Predictions of a model fitted to DFT for known or invented materials (not calculations):

ML-r²SCAN run on Li2CuGeO4(0 0 1) surface (space group No. 121) finished: surface energy = 0.85 J/m²
ML-r²SCAN+U+rVV10 run on barium selenate (BaSeO4) (space group No. 88), (1 1 4) face finished: surface energy = 0.62 J/m²
ML-r²SCAN run on Ag5(PO4)Te(1 0 1) surface (space group No. 129) finished: surface energy = 0.38 J/m²
ML-r²SCAN+rVV10 run on KAg5(C2O4)3(0 1 -1) surface (space group No. 2) finished: surface energy = 0.36 J/m²
ML-r²SCAN+rVV10 run on Nd4AsTe3(1 1 -2) surface (space group No. 12) finished: surface energy = 0.64 J/m²
ML-r²SCAN+D3 run on NiPt2(01-11) surface (space group No. 164) finished: surface energy = 1.69 J/m²
ML-r²SCAN run on GdMn3V4O12 (space group Im-3), (211) surface finished: surface energy = 1.44 J/m²
ML-r²SCAN run on Sc3CoAu2(1 0 3) surface (space group No. 123) finished: surface energy = 1.37 J/m²